Calculated results with some random noise added

A nearest-neighbor pair of the oxygen vacancy and substitutional carbon on the oxygen sublattice in β-Ga2O3 was studied in approximate HSE06, where its binding energy for E_F pinned at the conduction band's bottom equals 0.39 eV. Within approximate HSE06, the Ca_Y-V_O complex in bixbyite Y2O3 is found to have a reaction energy gain for Ca_Y(-1) + v_O(+1) → Ca_Y–v_O(0) of 0.85 eV. The 1NN complex of a single Zr atom replacing Hf with Zr at a site normally held by Hf in polar orthorhombic HfO2 was studied in approximate HSE06, where its complex binding energy for total charge -1 equals -0.46 eV. Cl on Te's site next to a vacancy of Cd in zinc-blende CdTe was studied in approximate HSE06, where its binding energy for all-neutral constituents equals 1.4 eV. In on Zn's site next to a vacancy of Se in zinc-blende ZnSe (F-43m) was studied in approximate HSE06, where its fixed-charge binding energy (q = +3) equals -1.49 eV. The B_Si substitutional defect with the C monovacancy as its nearest neighbour in β-SiC was studied in approximate HSE06, where its binding energy (attraction positive) for B_Si(-1) + v_C(+2) → B_Si–v_C(+1) equals 2.51 eV. Within approximate HSE06, O on As's site next to a vacancy of As in zinc-blende AlAs (remark: the host may rearrange around O_As–v_As(0); O_As–v_As can rearrange into a lower defect) is found to have a binding energy (positive if they attract) (between neutral defects) of 1.45 eV. An extra F atom between lattice sites directly beside substitutional Mo on the In site in bixbyite In2O3 was studied in approximate HSE06 (remark: Mo_In–F_i(+2) is lower with its parts further apart; F_i can rearrange into a lower defect), where its binding energy (attraction positive) for Mo_In(+3) + F_i(-1) → Mo_In–F_i(+2) equals 1.13 eV. Within approximate HSE06, substitutional Te on the Si site and a single S atom replacing Si side by side in diamond cubic Si (Fd-3m) is found to have a neutral binding energy of 1.45 eV. Substitutional carbon on the oxygen sublattice next to a Zr_Al substitution in α-Al2O3 (R-3c) was studied in approximate HSE06, where its binding energy of the +1 complex equals 0.51 eV. Within approximate HSE06, a complex of a Mg_Zr substitution and a Si_Zr substitution in monoclinic ZrO2 (P21/c) is found to have an equilibrium binding energy at mid-gap of 0.52 eV. Within approximate HSE06, interstitial N as a nearest neighbour of one Si atom in place of a host Ga atom in wurtzite GaN is found to have a defect-pair binding energy for Si_Ga(+1) + N_i(-1) → Si_Ga–N_i(0) of 1.06 eV. The nearest-neighbour pair of the N vacancy and substitutional C on the N site in w-AlN was studied in approximate HSE06, where its fixed-charge binding energy (q = +2) equals 0.62 eV. N at a site normally held by O next to the La monovacancy in rhombohedral LaAlO3 (R-3c) was studied in approximate HSE06, where its binding energy associated with N_O(0) + v_La(-3) → N_O–v_La(-3) equals -0.23 eV. Within approximate HSE06, O occupying one C site in the first coordination shell of substitutional Be on the C site in diamond is found to have a binding energy (positive if they attract) (Be_C(-1) + O_C(0) → Be_C–O_C(-1)) of 5.39 eV. Si on Hf's site next to Si on Hf's site in hafnon, HfSiO4 was studied in approximate HSE06, where its binding energy (positive if they attract) (between neutral defects) equals 1.09 eV.